Neither calculated nor measured, every value below is a machine-learned model's estimate of what the named method would find. Some random noise has been added.

ML-estimated HSE06 binding energy (positive if they attract) (between neutral defects) for interstitial Cu next to interstitial W in rutile GeO2 (P42/mnm): 0.0 eV.
Result for Pt on N's site next to interstitial Ni in Si2N2O (Cmc21), ML-estimated HSE06 level, pair binding energy (neutral pair from neutral constituents, energy released on pairing): 3.3 eV.
For ruthenium substituting for tin complexed with chlorine in an interstitial position (Ru_Sn–Cl_i) in rutile stannic oxide, the pairing energy (energy cost of separating the pair) for neutral pair from neutral constituents expected from ML-estimated HSE06 is 1.45 eV.
The pair binding strength (energy by which the neutral pair lies below its separate neutral constituents) that ML-estimated HSE06 assigns to a complex of substitutional As on the S site and the Fe adatom at nearest-neighbour separation in MoS2 monolayer is about 2.0 eV.
The pairing energy (neutral defects, positive if bound) for $\mathrm{N_{i}}$-$\mathrm{Zn_{i}}$ in cadmium telluride, according to ML-estimated HSE06, is 2.69 eV.
Note on a Ge_{Zn}-Cl_{i} pair in zinc blende ZnSe (F-43m): pairing energy (positive if bound) for neutral pair from neutral constituents with ML-estimated HSE06 is 2.06 eV.
We consider the (Cr_{i} + H_{i}) complex in 2H-WSe2, for which the ML-estimated HSE06 binding energy Eb (neutral defects, > 0 is attractive) is 0.9 eV.
[ML-estimated HSE06] The binding energy (cost of moving the two defects far apart, all species neutral) for a complex of the Cu adatom and one Mo atom adsorbed on the sheet at nearest-neighbour separation in MoTe2 monolayer is about 2.3 eV.
Estimated pairing energy (energy released on pairing) for neutral pair from neutral constituents for interstitial S next to interstitial Zn in zinc-blende GaP (F-43m) (ML-estimated HSE06): 1.6 eV.
Entry for Ca at a site normally held by Te adjacent to a single P atom replacing Mo in MoTe2 monolayer: ML-estimated HSE06 neutral complex binding energy = 2.3 eV.
In this work, the binding energy (neutral defects, positive if bound) for a complex of a substitutional tantalum impurity at the gallium site and a substitutional carbon impurity at the nitrogen site (Ta_Ga–C_N) in wurtzite gallium mononitride at the ML-estimated HSE06 level is 3.5 eV.
Our ML-estimated HSE06 estimate of the binding energy (positive if they attract) (between neutral defects) for As on O's site next to interstitial Nb in Cu2O (Pn-3m) is about 1.19 eV.
In ML-estimated HSE06, the neutral-pair binding energy (positive when the pair is more stable than its separate neutral parts) associated with the first-neighbour pair formed by an added Au atom on top of the layer and Fe occupying one W site in WSe2 monolayer is 1.00 eV.
The predicted binding energy of the complex (neutral defects, positive means attraction) for interstitial Co next to interstitial Li in 3C-SiC (F-43m), using ML-estimated HSE06, is 1.3 eV.
This section concerns the vacancy–Hf complex (V_Zn–Hf_Zn) in zinc blende ZnSe (F4̄3m), whose binding energy E_b for neutral defects (energy released on pairing) in ML-estimated HSE06 is 3.2 eV.
In the ML-estimated HSE06 description of interstitial titanium paired with arsenic-site hydrogen in GaAs, the Eb (neutral pair from neutral constituents, energy released on pairing) is about 2.4 eV.
For the Ag_i–Fe_i complex in CuAu-type GaInAs2 (ordered alloy structure), the binding energy of the complex for neutral defects (energy released on pairing) expected from ML-estimated HSE06 is 0.8 eV.
Note that the ML-estimated HSE06 binding energy (positive if they attract) (between neutral defects) for a complex of W in an interstitial position and Sb at the Ga position (Wᵢ–Sb_Ga) in InGaZnO₄ (P2/m, #10, alloy with ordered site occupancy) is 0.53 eV.
